A fitted model's guesses (not calculations)

Crystal	Symmetry	Theory	Incompressibility [GPa]
orthorhombic Zn5Pd3	Fmmm, no. 69	ML-r²SCAN	142